Approximate values from a learned model for possibly hypothetical materials

MgZnGa4 in P-1 by ML-DFT-r2SCAN => Drude plasma energy ħΩ_p 6.14 eV
Ac₄Bi₂PN₂ in Amm2 by ML-r²SCAN+rVV10 => Drude plasma energy ħΩ_p 2.28 eV
LaIrAl₅ in P4/mmm by ML-DFT-r2SCAN => Drude plasma energy ħΩ_p 4.66 eV
Rb4Ba3Sr2Ca9Zn2 in Pmm2 by ML-DFT-r2SCAN => Drude plasma energy ħΩ_p 1.63 eV
Y3ReAl3Ge2 in P-62m by ML-DFT-r2SCAN => Drude plasma energy ħΩ_p 2.22 eV
ordered YAs₀.₂Sb₀.₈ in Immm by ML-DFT-r2SCAN => Drude plasma energy ħΩ_p 2.16 eV
MnRhTe in F-43m by ML-DFT-r2SCAN => Drude plasma energy ħΩ_p 4.25 eV
Al₂OPd in Cm by ML-DFT-r2SCAN => Drude plasma energy ħΩ_p 4.20 eV
Sb3O5F4 in C2/c by ML-r²SCAN+rVV10, from the Fermi surface => directionally averaged Drude plasma energy 2.36 eV
Zr₂TiIr₂ in Immm by ML-DFT-r2SCAN => Drude plasma energy ħΩ_p 3.81 eV
NiPt₂Ge₄ in R-3m by ML-DFT-r2SCAN => Drude plasma energy ħΩ_p 5.93 eV
Sc₄FeB₁₀ in P6/mmm by ML-DFT-r2SCAN => Drude plasma energy ħΩ_p 3.10 eV
Ba₉Al₁₂In₄Ga₂ in Cmc2₁ by ML-DFT-r2SCAN => Drude plasma energy ħΩ_p 1.58 eV
TbSc in Pm-3m by ML-DFT-r2SCAN => Drude plasma energy ħΩ_p 3.42 eV
Ni₂HfSb in P4/mmm by ML-DFT-r2SCAN => Drude plasma energy ħΩ_p 4.57 eV
Cd₅Bi₂ in R-3m by ML-r²SCAN+D4, from the Fermi surface => directionally averaged Drude plasma energy 6.31 eV
La₂Pd₃CuGe₄ in P-4m2 by ML-DFT-r2SCAN => Drude plasma energy ħΩ_p 4.76 eV
Ca₃YTi₂O₈ in Amm2 by ML-r²SCAN+U => Drude plasma energy ħΩ_p 1.49 eV
Ti₆MoCo in I4/mmm by ML-DFT-r2SCAN => Drude plasma energy ħΩ_p 3.03 eV
Os₃RhTl₄ in Pmmm by ML-DFT-r2SCAN => Drude plasma energy ħΩ_p 4.11 eV
HfRu₅Sn in Pnma by ML-DFT-r2SCAN => Drude plasma energy ħΩ_p 2.92 eV
PuAlIn₅Fe in P-31m by ML-DFT-r2SCAN => Drude plasma energy ħΩ_p 2.53 eV
ordered AgW₀.₅Mo₀.₅O₃ in Fm-3m by ML-DFT-r2SCAN => Drude plasma energy ħΩ_p 3.74 eV
SrZnGe3 in I4mm by ML-DFT-r2SCAN => Drude plasma energy ħΩ_p 6.24 eV
Hf₂OsSn₃ in I4/m by ML-r²SCAN, from the Fermi surface => directionally averaged Drude plasma energy 2.64 eV
PtTe₅ in P2/m by ML-r²SCAN+rVV10 => Drude plasma energy ħΩ_p 3.49 eV
Ge₂Pd₃As₂ in C2/m by ML-DFT-r2SCAN => Drude plasma energy ħΩ_p 4.46 eV
Ba12Sc6In4Ga in Pmm2 by ML-DFT-r2SCAN => Drude plasma energy ħΩ_p 1.10 eV
Ti₅Al₁₀Zn₆Rh₉ in R3m by ML-DFT-r2SCAN => Drude plasma energy ħΩ_p 1.97 eV
Cu2Ni2SnTe6 in Imm2 by ML-DFT-r2SCAN => Drude plasma energy ħΩ_p 2.85 eV
Mn₃Pt in P6₃/mmc by ML-DFT-r2SCAN => Drude plasma energy ħΩ_p 3.48 eV
MgLa₁₁ in P6/mmm by ML-DFT-r2SCAN => Drude plasma energy ħΩ_p 2.39 eV